compound  space group  system  method  remark  result
SrMn2Br6  C2/m  -  ML-r²SCAN+U+rVV10  -  effective mass of holes 2.64 m₀
amorphous 61.8Al₂O₃-20Ga₂O₃-18.2SrO (mol%)  -  -  ML-r²SCAN with HSE06's shift  a learned potential made the glass; this method failed a lab check  estimated Tauc gap energy ET 4.61 eV
tetragonal magnesium manganese vanadium oxide (Mg₃₀MnVO₃₂)  P4/mmm, tetragonal  -  ML-HSE06, on the structure from r²SCAN+U  -  high-frequency dielectric constant 3.05
monoclinic niobium pentoxide (001)  C2, monoclinic  from the bulk band edges  ML-r2SCAN  -  VBM depth below vacuum 8.76 eV
TaVC  Cmmm  -  ML-r2SCAN  -  ΔHf -0.57 eV per atom
YAu on SiGe(110)  -  -  ML-r²SCAN with HSE06 band edges  this method failed a lab check  Schottky barrier Φn 0.57 eV
monolayer PtS2 on TiTe2  -  -  ML-r²SCAN+rVV10 with HSE06 band edges  this method failed a lab check  Schottky barrier Φn 0.79 eV
trigonal titanium(III) sulfide  P-3m1, trigonal  -  ML-r2SCAN  without LO-TO splitting  maximum zone-center phonon frequency (no LO-TO splitting) 370 cm^-1